Output of a DFT surrogate for known or invented materials (not calculations)

| Formula | Symmetry | Case | Theory | Remark | Result |
|---|---|---|---|---|---|
| In0.5625Al0.3125Ga0.125As/In0.1875Al0.8125As0.375Sb0.625 heterojunction, (001) orientation, at the in-plane lattice constant of InAs | - | - | ML-HSE06 with spin–orbit coupling | this method failed a lab check | electron barrier from In0.5625Al0.3125Ga0.125As into In0.1875Al0.8125As0.375Sb0.625 0.90 eV |
| Ba2Pt4ZnSn3 | Cmmm, no. 65 | - | ML-r²SCAN | - | ΔH_f -0.78 eV/atom |
| amorphous Ti-Zn-In-O-N (cation ratio Ti:Zn:In = 88:8:4, N/(N+O) = 0.5) | - | - | ML-r2SCAN+rVV10 | a learned potential made the glass | formation energy per atom (E_form) -2.22 eV/atom |
| PbSnO3/AgNbO3 heterojunction, (001) orientation, at the in-plane lattice constant of SrZr0.75Ti0.25O3 | - | - | an ML model of a dielectric-dependent hybrid with spin–orbit coupling | this method failed a lab check | hole barrier from PbSnO3 into AgNbO3 -0.27 eV |
| Al3OF7 | C2221 | - | ML-r2SCAN+U | - | bulk elastic modulus 128 GPa |
| film of Bi (0001) [R-3m] on SrZrN2 (10-14) [R-3m] | - | - | ML-r2SCAN+rVV10 with HSE06 band edges | this method failed a lab check | electron barrier height 0.40 eV |
| Co (10-10)/single-layer Bi2Te3 contact | - | - | ML-r2SCAN+rVV10 | - | unrelaxed W_sep 2.18 J/m2 |
| ZrPb2F8 | C2/m, no. 12 | - | ML-r2SCAN+rVV10 | - | CBM effective mass 1.91 mₑ |
| (1 1 0)-oriented BaPd3In surface | Imma, no. 74 | - | an ML model of the study of adsorption in HSE06+D4 (starting from r2SCAN's structures) | - | adsorption energy of hydrogen from HSE06 with the D4 dispersion correction -0.76 eV |
| Ti16S31 | Amm2 | - | ML-PBEsol+U | without LO-TO splitting | highest phonon wavenumber at q = 0 (without LO–TO splitting) 422 cm^-1 |
| Pd4CuAu | P4/mmm, no. 123 | Au–Cu antisite pair, charge: 0 | ML-r²SCAN | - | site-exchange energy for two neighboring atoms 0.10 eV |
| Nb (110) deposited on B2O3 (01−11) | - | - | ML-r2SCAN+rVV10 with HSE06 band edges | - | electron barrier height 3.16 eV |
| AuAsS4 | P-1 | - | ML-r2SCAN+rVV10 | - | effective mass (holes) 1.66 mₑ |
| Ca2PtIn | R3 | - | ML-r²SCAN | - | estimated E_gap 0.00 eV |
| MnFe3Te4 | Cm, no. 8 | - | ML-r2SCAN+U and HSE06 | - | ε_∞ 7.80 |
| (10-10)-oriented TlYS2 surface | P63/mmc, no. 194 | from the bulk band edges | ML-r²SCAN | - | ionization energy 4.91 eV |